Estimates, from a fitted model

compound | ML-estimated bulk modulus B [GPa]
W2Lu is 183
GaAsO3 is 51
TiSrNbEr is 38.6
AlIO is 28.7
Cs3CoCl4NO3 is 16.3
Ho4As6Rh7 is 147
Ti2Tb2Se7 is 70
V7S12 is 80
Mo2Cu5I4O21 is 56
Nb1.84Ru0.16C is 245
Mn2.43Cd0.47Ca0.12Al1.98Si2.95Ti0.05O12 is 176
Na0.96Sr0.04Br is 20.4
Er2FeAl4Sn2 is 86
V4NiSe8 is 69
Ga29P2 is 61
P4/mbm Pd2CdNd2 is 73